Estimated by a model fitted to DFT

[ML-HSE06] monoclinic hafnium(IV) oxide (P2_1/c, monoclinic), Be–In defect pair (BeHf–InHf): complex binding energy (energy cost of separating the pair) for (Be_Hf-In_Hf)^0 from Be_Hf^+ + In_Hf^- = 1.11 eV
[ML-estimated HSE06] 4H-carborundum (P6_3mc, hexagonal), Cl–Li defect pair (Cl_C–Li_i): complex binding energy (energy cost of separating the pair) for Fermi level in the middle of the gap = -0.01 eV
[surrogate HSE06] α-Al2O3 (R-3c), Se on O's site next to Zn on Al's site: complex binding energy (energy cost of separating the pair) for neutral defects = 1.91 eV
[ML-predicted HSE06] 2H-aluminium nitride, N–vacancy defect pair (NAl–VAl) (remark: shallow levels aren't counted): transition level ε(3-/5-) measured from the VBM = 4.73 eV